Th<sub>2</sub>N<sub>2</sub>Te(102) on top of SrMg<sub>2</sub>Bi<sub>2</sub>(0001) by ML-r²SCAN+rVV10 (remark: this method failed a lab check) => work of separation 1.01 J/m²
PdCoO<sub>2</sub>(01-12) on top of Na<sub>2</sub>Se(110), fit 2 by ML-r²SCAN+rVV10 (remark: this method failed a lab check) => work of separation 0.85 J/m²
Yb(100) on top of BaMg<sub>2</sub>As<sub>2</sub>(0001), fit 2 by ML-r²SCAN+rVV10 (remark: this method failed a lab check) => work of separation 1.23 J/m²
Al(111) on top of cubic CoGe<sub>2</sub>(110) by ML-r²SCAN+rVV10 (remark: this method failed a lab check) => work of separation 2.48 J/m²
Fm-3m LaH2(110) on I4/mmm Ba2HfS4(001) by ML-r²SCAN+rVV10 (remark: this method failed a lab check) => work of separation 0.86 J/m²
SrNbO<sub>3</sub>(010) on top of Ni<sub>5</sub>Ge<sub>3</sub>(100) by ML-r²SCAN+rVV10 (remark: this method failed a lab check) => work of separation 2.49 J/m²
Nb<sub>3</sub>S<sub>4</sub>(10-10) on top of CuInSe<sub>2</sub>(110) by ML-r²SCAN+rVV10 (remark: this method failed a lab check) => work of separation 1.09 J/m²
Pd<sub>7</sub>Se<sub>4</sub>(100) on top of TiS<sub>3</sub>(001) by ML-r²SCAN+rVV10 (remark: this method failed a lab check) => work of separation 0.90 J/m²
NiSb(0001) on top of Na<sub>2</sub>O(111), fit 3 by ML-r²SCAN+rVV10 (remark: this method failed a lab check) => work of separation 1.05 J/m²
R-3m KErTe2(10-11) on Pm-3m YZn(111) by ML-r²SCAN+rVV10 (remark: this method failed a lab check) => work of separation 1.11 J/m²
Li(100) on top of Au(111), fit 2 by ML-r²SCAN+rVV10 (remark: this method failed a lab check) => work of separation 2.46 J/m²
YCuS<sub>2</sub>(100) on top of SrCaSi(001) by ML-r²SCAN+rVV10 (remark: this method failed a lab check) => work of separation 1.03 J/m²
ThTe(110) on top of In<sub>5</sub>Cl<sub>9</sub>(11-20) by ML-r²SCAN+rVV10 (remark: this method failed a lab check) => work of separation 1.30 J/m²
InTe(111) on top of Ti<sub>2</sub>AlC(0001) by ML-r²SCAN+rVV10 (remark: this method failed a lab check) => work of separation 2.98 J/m²
PtSe<sub>2</sub>(0001) on top of As<sub>2</sub>Se<sub>3</sub>(010) by ML-r²SCAN+rVV10 (remark: this method failed a lab check) => work of separation 0.29 J/m²
R-3m BaNiF6(10-10) on Fd-3m Si(110), fit 2 by ML-r²SCAN+rVV10 (remark: this method failed a lab check) => work of separation 2.86 J/m²
GdInO<sub>3</sub>(10-10) on top of Sb<sub>2</sub>Se<sub>3</sub>(100) by ML-r²SCAN+rVV10 (remark: this method failed a lab check) => work of separation 0.57 J/m²
Ni<sub>2</sub>In<sub>3</sub>(0001) on top of MoP(10-11) by ML-r²SCAN+rVV10 (remark: this method failed a lab check) => work of separation 2.48 J/m²
I41/a SrWO4(001) on I-42m Cu2CdSnTe4(001) by ML-r²SCAN+rVV10 (remark: this method failed a lab check) => work of separation 0.39 J/m²
Re(10-10) on top of V<sub>2</sub>AlC(0001) by ML-r²SCAN+rVV10 (remark: this method failed a lab check) => work of separation 5.78 J/m²
R-3m NaInSe2(10-14) on I4/mmm BaO2(001) by ML-r²SCAN+rVV10 (remark: this method failed a lab check) => work of separation 0.46 J/m²
Fd-3m MgAl2O4(110) on Fm-3m CaO(100) by ML-r²SCAN+rVV10 (remark: this method failed a lab check) => work of separation 1.20 J/m²
TaO<sub>2</sub>(100) on top of InGaAs<sub>2</sub>(100) [zincblende (110)] by ML-r²SCAN+rVV10 (remark: this method failed a lab check) => work of separation 0.69 J/m²
TaS<sub>2</sub>(0001) on top of TiAl<sub>3</sub>(101) by ML-r²SCAN+rVV10 (remark: this method failed a lab check) => work of separation 2.13 J/m²